Estimates for ideal, clean interfaces

Within surrogate r2SCAN+rVV10, FeAs2 (010) (Pnnm) on top of Cu3AsS4 (110) (Pmn21) is found to have an ideal work of separation (W_sep) of 0.8 J m⁻².

Within surrogate r2SCAN+rVV10, TiC (100) (Fm-3m) on top of PtSn (10-11) (P63/mmc) is found to have an ideal work of separation (W_sep) of 2.2 J m⁻².

Within surrogate r2SCAN+rVV10, Co (0001) (P63/mmc) on top of Nb5Si3 (101) (I4/mcm) is found to have an ideal work of separation (W_sep) of 4 J m⁻².

Within surrogate r2SCAN+rVV10, WC (10-10) (P-6m2) on top of Pt2B (10-10) (P63/mmc) is found to have an ideal work of separation (W_sep) of 3.8 J m⁻².

R-3c InBO3(10-14) on P213 RuGe(100) was studied in surrogate r2SCAN+rVV10, where its ideal work of separation (W_sep) equals 0.9 J m⁻².

Within surrogate r2SCAN+rVV10, Hf (10-11) (P63/mmc) on top of BN (0001) (P63/mmc) (remark: this method failed a lab check: work of separation) is found to have an ideal work of separation (W_sep) of 0.4 J m⁻².

BAsO4 (100) (I-4) on top of CaTe (100) (Fm-3m) was studied in surrogate r2SCAN+rVV10, where its ideal work of separation (W_sep) equals 0.5 J m⁻².

KErTe2 (10-14) (R-3m) on top of CaGa4O7 (100) (C2/c) was studied in surrogate r2SCAN+rVV10, where its ideal work of separation (W_sep) equals 1.2 J m⁻².

Within surrogate r2SCAN+rVV10, Nb (110) (Im-3m) on top of Hf3Ge2 (100) (P4/mbm) is found to have an ideal work of separation (W_sep) of 3.6 J m⁻².

Ta4N5 (001) (I4/m) on top of LiI (100) (Fm-3m) was studied in surrogate r2SCAN+rVV10 (remark: this method failed a lab check: work of separation), where its ideal work of separation (W_sep) equals 0.6 J m⁻².

Within surrogate r2SCAN+rVV10, TiTc (110) (Pm-3m) on top of BaZrO3 (110) (Pm-3m) (remark: this method failed a lab check: work of separation) is found to have an ideal work of separation (W_sep) of 2 J m⁻².

Cmce KO(110) on F-43m GaP(110) was studied in surrogate r2SCAN+rVV10, where its ideal work of separation (W_sep) equals 0.7 J m⁻².